According to ML-r2SCAN+rVV10 with HSE06 band edges, tungsten diselenide monolayer contacted by nickel ditelluride (remark: this method failed a lab check) has an n-type barrier height of 1.06 eV. According to ML-HSE06 with spin–orbit coupling, Si/MgS on Ge(110) (remark: this method failed a lab check) has a valence band offset ΔE_v (positive if lower in the second layer) of 2.36 eV. At the ML-r2SCAN with HSE06's shift level, melt-quenched amorphous lanthanum titanium oxide (La₀.₉₅Ti₀.₀₅O₁.₅₂₅) (remark: a learned potential made the glass; this method failed a lab check) shows a predicted Tauc gap energy E_T of 4.76 eV. According to ML-r2SCAN+rVV10, the cobalt aluminide (110)/O-terminated delafossite-type PtCoO₂(011̄1) interface (remark: this method failed a lab check) has a work of interfacial separation per unit area of 2.87 J/m^2. According to ML-r2SCAN+rVV10 with HSE06 band edges, the cubic NdHg(110)/orthorhombic disilicon dinitride oxide (110) interface (remark: this method failed a lab check; 4f levels left out) has an n-type barrier height of 3.43 eV. At the ML-r²SCAN level, monoclinic Sr₃PtZn₃ (C2/m, no. 12) shows an intraband plasma frequency of 2.95 eV. At the ML-r²SCAN level, cubic Ti₃In₂N (P4₁32, no. 213) shows an incompressibility of 138 GPa. According to ML-r²SCAN, crystalline PtNbN₂ deposited on amorphous zirconia (remark: a learned potential made the glass) has a rigid work of separation of 2.18 J/m^2. At the ML-r²SCAN level, HgAl2Te4 (P212121) shows an electronic contribution to the dielectric constant from r2SCAN of 8.3. At the ML-DD-RSH-CAM level, Liᵢ in triclinic NaPO₃ (P1̄, no. 2) (remark: further charges may be stable) shows an E(+/0) - E_VBM of 8.87 eV. At the ML-HSE06 level, hexagonal ErCdIn (P6̄2m, no. 189) (remark: 4f levels left out) shows a predicted VBM–CBM gap of 0.00 eV. According to ML-r2SCAN+rVV10, orthorhombic Na₂PtO₂(001)/tetragonal lanthanum copper oxyselenide (102) (remark: this method failed a lab check) has an interface separation energy of 0.87 J/m^2. According to ML-r2SCAN, quasi-harmonic to first order, trigonal Sr₇Ca₃ErMg₇Pd₁₁ (P3m1, no. 156) has a mean linear thermal expansion coefficient at 300 K from r2SCAN of 15.5 ×10⁻⁶ K⁻¹. At the ML-r2SCAN+rVV10 level, triclinic Ag₆Hf₂TiTe₆Cl₃ (P1̄, no. 2) shows an incompressibility of 36.0 GPa. According to ML-r2SCAN+rVV10 with HSE06 band edges, the rhombohedral B₁₃C₂(011̄2)/orthorhombic gadolinium scandate (001) interface (remark: this method failed a lab check; 4f levels left out) has an n-type barrier height of 2.82 eV. At the ML-r2SCAN+rVV10 with HSE06 band edges level, a film of cubic barium zirconate (110) on cubic lead telluride (100) shows a valence band offset ΔE_v (positive if lower in the substrate) of -2.77 eV. At the ML-r2SCANh level, trigonal BaHfGeW₄O₁₆ (P3̄m1, no. 164) shows an optical dielectric constant of 3.29. At the ML-r2SCAN+rVV10 level, monoclinic C₁₀H₈CoN₂S₂ (C2/c, no. 15) shows a CBM effective mass of 12.5 m_e. At the ML-r2SCAN+rVV10 level, V_Ca× in rhombohedral CaHfSc₃P₅ (R3̄m, no. 166) (μ_Ca at the Ca-rich limit) shows a defect formation enthalpy ΔH_f of 5.28 eV. At the ML-HSE06 level, Ti₂NF₂ MXene shows a predicted VBM–CBM gap of 0.00 eV. At the ML-r2SCAN+U level, triclinic Sr₁₅VFe₇Bi₈O₄₇ (P1̄, no. 2) shows an incompressibility of 144 GPa. At the ML-r²SCAN level, ilmenite-type CoTiO₃ shows a ΔE_f of -2.47 eV atom⁻¹. At the ML-r²SCAN level, a dilute Y impurity in Pt shows a heat of solution with respect to the pure elemental solute of -3.85 eV. At the ML-r²SCAN level, an amorphous SiO₂/HfO₂ stack with an oxide layer whose cations are 75% silver and 25% rubidium (remark: a learned potential made the glass; this method failed a lab check; the HfO2 is largely crystalline) shows a threshold voltage shift of -1.287 V. At the ML-r²SCAN level, a-Co-B-Si (26 at.% B and 4 at.% Si, balance Co) (remark: a learned potential made the glass; the modulus is about 15% above a fully relaxed glass's) shows a Young's modulus of 197 GPa. According to ML-r²SCAN, MoRh2C (P3m1) has an incompressibility of 289 GPa. At the ML-r²SCAN level, monoclinic Ac₃InO₆ (C2/m, no. 12) shows a static dielectric constant of 20.3. According to an ML model of the study of a defect (r2SCAN+rVV10, against HSE06's band edges), Clᵢ in cubic BeAl₂O₄ (Fd3̄m, no. 227) (remark: further charges may be stable) has a defect formation enthalpy at mid-gap E_F under the growth conditions most favourable to the defect of 8.67 eV. At the ML-r²SCAN level, NaCaScBr6 (P-31c) (temperature: 300) shows a Tr(κ_L)/3 of the isotopically pure material at 300 K (BTE, r2SCAN functional) of 0.70 W/m-K. According to ML-r2SCAN+rVV10, the (110) surface of Hg8Cd3IrTe12 (P1) has an E_surf of 0.32 J/m^2. At the ML-r2SCAN+rVV10 level, amorphous Sn57Zr30Ni13 oxide (remark: a learned potential made the glass) shows a dens. of 6.14 g/cm3. At the ML-RPBE level, the tetragonal Y₃ScSn₂C (101) surface (I4/mmm, no. 139) shows an E_ads(H) from RPBE of -0.83 eV.